Crystal; Theory; Remark; n-type barrier height [eV]
Ta₂Ni contact to BP (001); ML-r²SCAN with HSE06 band edges; this method failed a lab check; 1.1
VIr₃ contact to GaSb (110); ML-r²SCAN with HSE06 band edges; this method failed a lab check; 0.4